Machine-learning estimates for possibly hypothetical materials (not first-principles results):

ZrO2 (space group Pbca), Ta_{Zr} center by ML-hybrid DFT (HSE06) (remark: further charges may be stable) => E(+1/0) - E_VBM 4.61 eV
Sr2Sc2O5 (space group Ima2), Li_{i} center by ML-hybrid DFT (HSE06) (remark: further charges may be stable) => E(+1/0) - E_VBM 4.19 eV
Al4TiO8 (space group C2/m), Ti_{Al} center by ML-r2SCAN with HSE06 band edges (remark: further charges may be stable) => E(+1/0) - E_VBM 3.41 eV
GaS (space group P-6m2), Cl_{S} center by ML-r2SCAN+rVV10 with HSE06 band edges (remark: further charges may be stable) => E(+1/0) - E_VBM 1.62 eV